Surrogate-model predictions

crystal	method	remark	work of separation [J/m²]
C2/m MnPS3(001) on R-3m RbDyO2(0001)	surrogate r2SCAN+rVV10	-	0.3
Nb<sub>3</sub>Sn(110) [Pm-3n] deposited on Lu<sub>2</sub>WO<sub>6</sub>(001) [P2/c]	surrogate r2SCAN+rVV10	this method failed a lab check: work of separation	3.2
YGe(111) [Cmcm] deposited on PtS(101) [P4<sub>2</sub>/mmc]	surrogate r2SCAN+rVV10	this method failed a lab check: work of separation	2.1
Mo<sub>2</sub>N(101) [I4<sub>1</sub>/amd] deposited on TaN(11-20) [P-6m2]	surrogate r2SCAN+rVV10	-	4.5
P42/mnm CoGa3(100) on P63mc ZnO(10-10)	surrogate r2SCAN+rVV10	this method failed a lab check: work of separation	1.5
TaB<sub>2</sub>(0001) [P6/mmm] deposited on TaNi<sub>3</sub>(010) [Pmmn]	surrogate r2SCAN+rVV10	-	5.6
SnWO<sub>4</sub>(010) [Pnna] deposited on Gd<sub>3</sub>GaO<sub>6</sub>(110) [Cmc2<sub>1</sub>]	surrogate r2SCAN+rVV10	-	0.8
P4/nmm HfSiS(001) on Pnma Sb2S3(100)	surrogate r2SCAN+rVV10	this method failed a lab check: work of separation	0.3
TiO<sub>2</sub>(101) [I4<sub>1</sub>/amd] deposited on HfSiO<sub>4</sub>(101) [I4<sub>1</sub>/amd]	surrogate r2SCAN+rVV10	-	1.5
W(110) [Im-3m] deposited on Al<sub>2</sub>O<sub>3</sub>(100) [C2/m]	surrogate r2SCAN+rVV10	this method failed a lab check: work of separation	0.9
ZrGe(001) [Pnma] deposited on La(100) [Fm-3m]	surrogate r2SCAN+rVV10	-	2.3
Co<sub>2</sub>Si(001) [Pnma] deposited on InSe(0001) [P-6m2]	surrogate r2SCAN+rVV10	this method failed a lab check: work of separation	1.1
R-3m Y2C(0001) on P3121 AlPO4(0001)	surrogate r2SCAN+rVV10	this method failed a lab check: work of separation	2.4
Immm LiC(101) on Pmn21 Cu2MgSiSe4(010)	surrogate r2SCAN+rVV10	-	0.3
Ti<sub>5</sub>Se<sub>4</sub>(110) [I4/m] deposited on Sr<sub>2</sub>TiO<sub>4</sub>(001) [I4/mmm]	surrogate r2SCAN+rVV10	this method failed a lab check: work of separation	0.9
ZnO(0001)B [P6<sub>3</sub>mc] deposited on HfO<sub>2</sub>(111) [Fm-3m]	surrogate r2SCAN+rVV10	-	1.9
Im-3m Li(100) on P63/mmc Zr(10-11)	surrogate r2SCAN+rVV10	-	1.7
Pnma LaYO3(001) on P21/m TiS3(001)	surrogate r2SCAN+rVV10	-	0.6
BN(0001) [P6<sub>3</sub>/mmc] deposited on AgCoO<sub>2</sub>(0001) [P6<sub>3</sub>/mmc]	surrogate r2SCAN+rVV10	-	0.4
Cmcm BaPd(111) on P63/mmc Ru(10-10)	surrogate r2SCAN+rVV10	-	2.6
Cu<sub>2</sub>ZnSnS<sub>4</sub>(100) [I-4] deposited on BaSb<sub>2</sub>O<sub>6</sub>(10-12) [P-31m]	surrogate r2SCAN+rVV10	-	1.1
Sr<sub>2</sub>SnS<sub>4</sub>(100) [Ama2] deposited on BeS(110) [F-43m]	surrogate r2SCAN+rVV10	-	0.3
Pd<sub>4</sub>Se(100) [P-42<sub>1</sub>c] deposited on MgAl<sub>2</sub>O<sub>4</sub>(110) [Fd-3m]	surrogate r2SCAN+rVV10	this method failed a lab check: work of separation	1.3
Be(0001) [P6<sub>3</sub>/mmc] deposited on MnAl(001) [P4/mmm]	surrogate r2SCAN+rVV10	-	3.7
YPt<sub>3</sub>(100) [Pm-3m] deposited on Al<sub>2</sub>O<sub>3</sub>(100) [C2/m]	surrogate r2SCAN+rVV10	this method failed a lab check: work of separation	0.9
R-3c Ni3C(01-12) on Cmc21 Al4CO4(110)	surrogate r2SCAN+rVV10	this method failed a lab check: work of separation	1.4
I4/mmm ZrH2(112) on Pnna GeAsSe(001)	surrogate r2SCAN+rVV10	this method failed a lab check: work of separation	1
FeAl<sub>3</sub>Si<sub>2</sub>(110) [Pbcn] deposited on TaSi<sub>2</sub>(0001) [P6<sub>4</sub>22]	surrogate r2SCAN+rVV10	-	3.2
TmIn<sub>3</sub>(100) [Pm-3m] deposited on Fe<sub>2</sub>B(001) [I4/mcm]	surrogate r2SCAN+rVV10	-	3.1
CuSe<sub>2</sub>(010) [Pnnm] deposited on ZrO<sub>2</sub>(110) [Pca2<sub>1</sub>]	surrogate r2SCAN+rVV10	this method failed a lab check: work of separation	0.7
Nb(110)/TiC(110) (rock salt structure)	surrogate r2SCAN+rVV10	this method has passed no lab check, and failed one on pairs that react	5
CaAg(001) [Cmcm] deposited on TaSb<sub>2</sub>(001) [C2/m]	surrogate r2SCAN+rVV10	-	1.8